KTa$_{0.5}$Nb$_{0.5}$O$_3$/KSbO$_3$, pseudomorphic on KTaO$_3$(001) by an ML model of a dielectric-dependent hybrid + spin-orbit coupling (remark: this method failed a lab check) -> CBO (second layer − the first layer) -2.13 eV
β-Al$_{0.25}$In$_{0.5}$Ga$_{1.25}$O$_3$/β-Al$_{1.25}$In$_{0.25}$Ga$_{0.5}$O$_3$, pseudomorphic on β-In$_{0.5}$Ga$_{1.5}$O$_3$($\bar{2}$01) by an ML model of a dielectric-dependent hybrid + spin-orbit coupling (remark: this method failed a lab check) -> CBO (second layer − the first layer) 0.59 eV
SrTi$_{0.25}$Ge$_{0.75}$O$_3$/PbSn$_{0.5}$Ti$_{0.5}$O$_3$, pseudomorphic on LSAT(001) by an ML model of a dielectric-dependent hybrid + spin-orbit coupling (remark: this method failed a lab check) -> CBO (second layer − the first layer) -0.23 eV
NaTa$_{0.25}$Sb$_{0.75}$O$_3$/Sr$_{0.5}$Pb$_{0.5}$Hf$_{0.5}$Ge$_{0.5}$O$_3$, pseudomorphic on SrTiO$_3$(001) by an ML model of a dielectric-dependent hybrid + spin-orbit coupling (remark: this method failed a lab check) -> CBO (second layer − the first layer) 1.45 eV
La0.5Y0.5Al0.75Sc0.25O3/AgNbO3 on BiAl0.25Sc0.75O3(001) by an ML model of a dielectric-dependent hybrid + spin-orbit coupling (remark: this method failed a lab check) -> CBO (second layer − the first layer) -3.50 eV
β-AlGaO3/β-Al0.75Ga1.25O3 on β-Al0.5In0.5GaO3(−201) by an ML model of a dielectric-dependent hybrid + spin-orbit coupling (remark: this method failed a lab check) -> CBO (second layer − the first layer) -0.23 eV
LaScO$_3$/LaAl$_{0.5}$In$_{0.5}$O$_3$, pseudomorphic on SrTi$_{0.5}$Ge$_{0.5}$O$_3$(001) by an ML model of a dielectric-dependent hybrid + spin-orbit coupling (remark: this method failed a lab check) -> CBO (second layer − the first layer) 0.05 eV
NaNbO$_3$/La$_{0.5}$Bi$_{0.5}$Al$_{0.25}$Sc$_{0.75}$O$_3$, pseudomorphic on Ba$_{0.5}$Pb$_{0.5}$Zr$_{0.5}$Ti$_{0.5}$O$_3$(001) by an ML model of a dielectric-dependent hybrid + spin-orbit coupling (remark: this method failed a lab check) -> CBO (second layer − the first layer) 1.11 eV
KTa0.5Nb0.5O3/Ba0.5Sr0.5GeO3 on SrTiO3(001) by an ML model of a dielectric-dependent hybrid + spin-orbit coupling (remark: this method failed a lab check) -> CBO (second layer − the first layer) -1.44 eV
β-Al$_{0.5}$In$_{0.25}$Ga$_{1.25}$O$_3$/β-(Al$_{0.75}$In$_{0.25}$)$_2$O$_3$, pseudomorphic on β-Ga$_2$O$_3$(001) by an ML model of a dielectric-dependent hybrid + spin-orbit coupling (remark: this method failed a lab check) -> CBO (second layer − the first layer) 0.60 eV
Ba$_{0.5}$Pb$_{0.5}$SnO$_3$/KNbO$_3$, pseudomorphic on Sr$_{0.5}$Pb$_{0.5}$HfO$_3$(001) by an ML model of a dielectric-dependent hybrid + spin-orbit coupling (remark: this method failed a lab check) -> CBO (second layer − the first layer) -0.14 eV
CaZr$_{0.5}$Ge$_{0.5}$O$_3$/BiAlO$_3$, pseudomorphic on SrTiO$_3$(001) by an ML model of a dielectric-dependent hybrid + spin-orbit coupling (remark: this method failed a lab check) -> CBO (second layer − the first layer) -2.70 eV